ML-HSE06+SOC predicts that In0.25Ga0.75As0.75Sb0.25/In0.5625Al0.4375As0.875Sb0.125, strained to InAs (110) (remark: this method failed a lab check) has a CBM of In0.5625Al0.4375As0.875Sb0.125 relative to In0.25Ga0.75As0.75Sb0.25 of 0.37 eV.

ML-DFT-r2SCAN predicts that the YCu2/gallium nitride (10-10) contact has a γ_int of 0.01 J m⁻².